Estimated by a model fitted to DFT

ML-r2SCAN+rVV10 predicts that cubic InP(110) on a half-Heusler TaRuSb(110) substrate has a separation work of 2.33 J/m^2. ML-r2SCAN+rVV10 predicts that anti-ThCr2Si2-type Gd₂BiO₂(001) on a tetragonal Y₂BiO₂(103) substrate has a separation work of 1.77 J/m^2. ML-r2SCAN+rVV10 predicts that orthorhombic TiGe₂(010) on a cubic TbHg(111) substrate has a separation work of 2.74 J/m^2. ML-r2SCAN+rVV10 gives I4/mmm In(110) on P63/mmc Ti2GaC(10-10) a separation work of 1.7 J/m^2. ML-r2SCAN+rVV10 predicts that tetragonal Bi₂O₂Te(112) on an orthorhombic Gd₃GaO₆(110) substrate has a separation work of 1.05 J/m^2. ML-r2SCAN+rVV10 gives tetragonal Zr₂Ni(211) on a rhombohedral MoB₂(10-11) substrate a separation work of 5.53 J/m^2. ML-r2SCAN+rVV10 gives orthorhombic InGaN₂(010) [wurtzite (10-10)] on an orthorhombic MgGeN₂(010) substrate a separation work of 1.7 J/m^2. ML-r2SCAN+rVV10 gives WC-type ZrTe(11-20) on a tetragonal NbP(101) substrate a separation work of 2.22 J/m^2. ML-r2SCAN+rVV10 predicts that tetragonal Ta₄N₅(100) on a tetragonal CoPt(100) substrate has a separation work of 3.05 J/m^2. ML-r2SCAN+rVV10 predicts that Pnma ZrGe(001) on Pnma PtSi(011) has a separation work of 2.1 J/m^2. ML-r2SCAN+rVV10 gives monoclinic Pt₃Si(11-1) on a rhombohedral CrBr₃(0001) substrate (remark: this method failed a lab check: work of separation) a separation work of 0.46 J/m^2. ML-r2SCAN+rVV10 gives a film of Ca(111) on baddeleyite-type ZrO₂(001) (remark: this method failed a lab check: a work of adhesion's change between two substrates) an ideal work of separation (W_sep) of 1.7 J/m^2.